Properties predicted by machine learning for possibly hypothetical materials (not simulated directly)

With ML-r²SCAN+rVV10 with HSE06 band edges, we obtain for the Fm-3m CaO(100)/I-42d AgAlSe2(103) heterointerface a band offset VBM(CaO) − VBM(AgAlSe2) of -0.56 eV.

With ML-r²SCAN+rVV10 with HSE06 band edges, we obtain for the C2/m Y2Si2O7(110)/Pnma SrCaGe(001) heterointerface a band offset VBM(Y2Si2O7) − VBM(SrCaGe) of -5.07 eV.

Calculations on the Fm-3m CaF2(111)/Imma SiB3(110) heterointerface with ML-r²SCAN+rVV10 with HSE06 band edges yield a band offset VBM(CaF2) − VBM(SiB3) of -5.67 eV.

Calculations on the C2/c Bi2Se3O10(110)/C2221 Y3TaO7(010) heterointerface with ML-r²SCAN+rVV10 with HSE06 band edges yield a band offset VBM(Bi2Se3O10) − VBM(Y3TaO7) of -1.04 eV.

Calculations on Pm-3m RbGeI3(110) on P42/mnm SnO2(110), fit 3 with ML-r²SCAN+rVV10 with HSE06 band edges yield a band offset VBM(RbGeI3) − VBM(SnO2) of 3.68 eV.

With ML-r²SCAN+rVV10 with HSE06 band edges, we obtain for F-43m SiGe(110) on R-3m TlBiS2(0001) a band offset VBM(SiGe) − VBM(TlBiS2) of 0.12 eV.

With ML-r²SCAN+rVV10 with HSE06 band edges, we obtain for the F-43m TiCoSb(110)/Fm-3m SnTe(110) heterointerface a band offset VBM(TiCoSb) − VBM(SnTe) of -0.75 eV.

Calculations on F-43m ScNiBi(110) on Pnma GdAlO3(001) with ML-r²SCAN+rVV10 with HSE06 band edges (remark: 4f levels left out) yield a band offset VBM(ScNiBi) − VBM(GdAlO3) of 4.31 eV.

With ML-r²SCAN+rVV10 with HSE06 band edges, we obtain for Fddd InOF(101) on Fm-3m SrF2(111), fit 2 a band offset VBM(InOF) − VBM(SrF2) of 2.01 eV.

Calculations on the F-43m InSb(110)/P63mc InN(0001)A heterointerface with ML-r²SCAN+rVV10 with HSE06 band edges yield a band offset VBM(InSb) − VBM(InN) of 1.19 eV.

With ML-r²SCAN+rVV10 with HSE06 band edges, we obtain for the R-3c NdAlO3(11-20)/Fm-3m HfO2(110) heterointerface (remark: 4f levels left out) a band offset VBM(NdAlO3) − VBM(HfO2) of -0.20 eV.

With ML-r²SCAN+rVV10 with HSE06 band edges, we obtain for the P-4m2 AlInP2(100) [zincblende (110)]/P-4m2 AlGaAs2(001) [zincblende (100)] heterointerface a band offset VBM(AlInP2) − VBM(AlGaAs2) of -0.39 eV.

Calculations on the Pmc21 InGaN2(110) [wurtzite (10-10)]/I-42m Cu2WS4(001) heterointerface with ML-r²SCAN+rVV10 with HSE06 band edges yield a band offset VBM(InGaN2) − VBM(Cu2WS4) of 0.90 eV.

With ML-r²SCAN+rVV10 with HSE06 band edges, we obtain for the F-43m TaRuSb(110)/P63mc GaN(10-10) heterointerface a band offset VBM(TaRuSb) − VBM(GaN) of 1.74 eV.

With ML-r²SCAN+rVV10 with HSE06 band edges, we obtain for P42/nmc ZrO2(001) on Fdd2 Sr3P4(110), fit 2 a band offset VBM(ZrO2) − VBM(Sr3P4) of -4.02 eV.

With ML-r²SCAN+rVV10 with HSE06 band edges, we obtain for P-3m1 SrMg2As2(0001) on P21/c ZrO2(11-1) a band offset VBM(SrMg2As2) − VBM(ZrO2) of 3.63 eV.